Estimated by a model fitted to DFT

Within ML-r2SCAN+rVV10, P6$_{3}$/m Nb$_{3}$S$_{4}$(11$\bar{2}$0)/P$\bar{6}$m2 MoP(10$\bar{1}$1) is found to have a work of separation of 2.14 J m⁻².

P4$_{2}$/mnm GeO$_{2}$(100)/I4/mmm Ba$_{2}$ZrO$_{4}$(001) was studied in ML-r2SCAN+rVV10, where its work of separation equals 0.61 J m⁻².

Within ML-r2SCAN+rVV10, I4/mmm In(101)/Fm$\bar{3}$m GeTe(100) (remark: this method failed a lab check: work of separation) is found to have a work of separation of 0.66 J m⁻².

Fm$\bar{3}$m YH$_{2}$(111)/I4/mcm Ni$_{2}$B(211) was studied in ML-r2SCAN+rVV10, where its work of separation equals 2.62 J m⁻².

Within ML-r2SCAN+rVV10, P4/mmm MnIr(110)/P$\bar{3}$m1 CaCd$_{2}$As$_{2}$(0001) (remark: this method failed a lab check: work of separation) is found to have a work of separation of 2.14 J m⁻².

P4/mbm V$_{3}$B$_{2}$(100)/Pm$\bar{3}$m TmMg(100) was studied in ML-r2SCAN+rVV10, where its work of separation equals 3.51 J m⁻².

Within ML-r2SCAN+rVV10, I4/m Ga2Te5(101) on Fd-3m Si(110) is found to have a work of separation of 1.49 J m⁻².

Within ML-r2SCAN+rVV10, Pnma Co$_{2}$Si(100)/Fd$\bar{3}$m Bi$_{2}$Ru$_{2}$O$_{7}$(100) is found to have a work of separation of 3.1 J m⁻².